Neural-network predictions for materials that may not exist:

Task: estimate the ML-r²SCAN result for tetragonal barium titanium iridium oxide (Ba4Ti3IrO12) in P4/m.
Answer: energy offset ΔE to the next same-spin valence band 0.022 eV

Task: estimate the ML-r2SCAN+SOC result for triclinic lithium yttrium chloride (LiY2Cl7) in P-1.
Answer: valence-band spin-splitting energy 0.00 meV